| crystal | space group | theory | remark | ω_max(Γ) [cm⁻¹] |
|---|---|---|---|---|
| HfMgSc6Zn17Mo3 | P-62m | ML-r2SCAN meta-GGA | without LO-TO splitting | 293 |
| K5AmO6 | C2/m | ML-r2SCAN meta-GGA | without LO-TO splitting | 634 |
| InMg₂S₄Tl | I-42m, no. 121 | ML-r2SCAN meta-GGA | without LO-TO splitting | 354 |
| Cs6Mg4Cd3Te6S4 | Cmm2 | ML-r²SCAN+rVV10 | without LO-TO splitting | 372 |
| BeCa₂O₆W | P2₁/c, no. 14 | ML-HSE06 hybrid DFT | without LO-TO splitting | 913 |
| AgCoO₄P | Pnma, no. 62 | ML-r²SCAN+U | without LO-TO splitting | 1093 |
| KLiZnP2O7 | P-1 | ML-r2SCAN meta-GGA | without LO-TO splitting | 1205 |
| Rb3GdBiCl9 | P63/mmc | ML-r²SCAN+U+rVV10 | without LO-TO splitting | 299 |
| Be₂ErO₄ | C2/c, no. 15 | ML-PBEsol+U | without LO-TO splitting | 952 |
| Au5Bi6 | C2/m | ML-r2SCAN meta-GGA | without LO-TO splitting | 133 |
| BaGe₃ | P6₃/mmc, no. 194 | ML-r2SCAN meta-GGA | without LO-TO splitting | 220 |
| CdCu₂NiO₈Pt₂ | C2/m, no. 12 | ML-r²SCAN+U | without LO-TO splitting | 645 |